At the ML-HSE06+SOC level, the GaAsSb (68.75% Sb)/Al0.625Ga0.375As0.625P0.375 interface on a (001) GaAs substrate shows an estimated band gap Eg of Al0.625Ga0.375As0.625P0.375 of 1.9 eV.